compound	functional	remark	electron barrier [eV]
4H-SiC/amorphous Ti0.6Tb0.4O1.31N0.33 interface	ML-r2SCAN with hybrid band edges	a learned potential made the glass; this method failed a lab check; 4f levels left out	-0.58